crystal, theory, remark, static dielectric constant
amorphous Mg68Y13Al11Zr8 oxynitride with 50% N, ML-r2SCAN, a learned potential made the glass, 14.1
amorphous Hf64Y36 oxynitride with 25% N, ML-r2SCAN, a learned potential made the glass, 21.3
La₀.₄₇Nb₀.₃₂Ta₀.₂₁Ox glass, ML-r2SCAN, a learned potential made the glass, 21.8
"Ge–P–Te glass (22 at.% Ge, 58 at.% P and 20 at.% Te)", ML-r2SCAN, a learned potential made the glass, 18.0
amorphous Hf43Al29Si28 oxide, ML-r2SCAN, a learned potential made the glass, 10.7
amorphous Au86La11Zn3 oxide, ML-r2SCAN, a learned potential made the glass, 15.2
"Si-Ge-Ca-O-N glass (cation ratio Si:Ge:Ca = 75:21:4, N/(N+O) = 0.74)", ML-r2SCAN, a learned potential made the glass, 8.5
amorphous Si65Ti19B10La6 oxide, ML-r2SCAN, a learned potential made the glass, 6.19
amorphous Cu53Ti47 oxide, ML-r2SCAN, a learned potential made the glass, 23.2
Al₀.₆₇Ti₀.₂₅W₀.₀₈Ox glass, ML-r2SCAN, a learned potential made the glass, 12.6
amorphous Ta88Al12 oxynitride with 87% N, ML-r2SCAN, a learned potential made the glass, 24.0
amorphous B23S46Te31, ML-r2SCAN, a learned potential made the glass, 12.4
Ti₀.₅₉Zr₀.₃₇Ba₀.₀₄Ox glass, ML-r2SCAN, a learned potential made the glass, 26.6
Sn₀.₃₅In₀.₃₄Si₀.₃₁Ox glass, ML-r2SCAN, a learned potential made the glass, 11.3
Y₀.₃₈Al₀.₃₇Hf₀.₂₅Ox glass, ML-r2SCAN, a learned potential made the glass, 15.4
"Mg–Te–Se glass (54 at.% Mg, 25 at.% Te and 21 at.% Se)", ML-r2SCAN, a learned potential made the glass, 12.3
Ti₀.₄₁Lu₀.₃₆Ta₀.₂₃Ox glass, ML-r2SCAN, a learned potential made the glass, 20.6
Ti₀.₄₁La₀.₃₈Ta₀.₂₁Ox glass, ML-r2SCAN, a learned potential made the glass, 24.2
"Si-Al-B-O-N glass (cation ratio Si:Al:B = 65:25:10, N/(N+O) = 0.4)", ML-r2SCAN, a learned potential made the glass, 6.50
"B–N glass (67 at.% B and 33 at.% N, 2.586 g/cm3)", ML-r2SCAN, a learned potential made the glass, 11.2
amorphous Ag74W16Al10 oxide, ML-r2SCAN, a learned potential made the glass, 16.0
Zr₀.₃₃Ge₀.₃₂Al₀.₁₉Si₀.₁₆Ox glass, ML-r2SCAN, a learned potential made the glass, 10.7
Ta₀.₇₅Zn₀.₂₅Ox glass, ML-r2SCAN, a learned potential made the glass, 18.2
amorphous Al71Si23Co6 oxide, ML-r2SCAN, a learned potential made the glass, 7.6
"Mo–Ti–H glass (57 at.% Mo, 14 at.% Ti and 29 at.% H, 2.027 g/cm3)", ML-r2SCAN, a learned potential made the glass, 16.3
"Hf-La-Si-O-N glass (cation ratio Hf:La:Si = 50:39:11, N/(N+O) = 0.25)", ML-r2SCAN, a learned potential made the glass, 21.8
ZnYGeOx glass (Zn:Y:Ge = 78:14:8), ML-r2SCAN, a learned potential made the glass, 13.3
amorphous Hf64Al36 oxide, ML-r2SCAN, a learned potential made the glass, 15.7
Zn₀.₃₅Sn₀.₂₉In₀.₂₉Ga₀.₀₇Ox glass, ML-r2SCAN, a learned potential made the glass, 14.9
Si₀.₇₂La₀.₂₃Ti₀.₀₅Ox glass, ML-r2SCAN, a learned potential made the glass, 8.2
"Si-Zr-Al-Y-O-N glass (cation ratio Si:Zr:Al:Y = 61:20:12:7, N/(N+O) = 0.25)", ML-r2SCAN, a learned potential made the glass, 9.5
"Si-Sc-La-O-N glass (cation ratio Si:Sc:La = 63:31:6, N/(N+O) = 0.05)", ML-r2SCAN, a learned potential made the glass, 8.7